Machine-learning estimates, not calculations

Q: What does ML-predicted HSE give for a C atom occupying an O lattice site neighboring a Cr interstitial defect in α-Al₂O₃?
A: The pairing energy ((C_O-Crᵢ)[+8] formed from C_O[+6] + Crᵢ[+2], > 0 is attractive) is -2.66 eV.

Q: What does ML-predicted HSE give for Si on C's site next to Sn on C's site in 4H-SiC [P63mc] (remark: shallow levels aren't counted)?
A: The transition level ε(+2/+1) measured from the VBM is 0.8 eV.